Estimates, from a fitted model

Table. ML-estimated average volume per atom [Å³].
La3.85Sm0.15Sb3, 31.6
KH4C4ClO5, 11.86
K20Be3P4C4N2O12, 21.0
Na3Si2, 25.0
EuB2H3O6, 9.34
W0.3Mo0.7O2, 10.97
Cr4B3, 9.09
SrLiGe2, 23.0
Eu3GeB6Se14, 22.1
GaHgCl4, 28.2
Li2Er15FeSb10, 25.2
Ho5Ga2Si3Ni5, 17.19
KMn6Al3H42S2O38 (No. 148), 8.99
KMnAu3C6N6 (P312), 19.28
Ag2B3AsO8, 11.27
BiC6ClF10, 14.92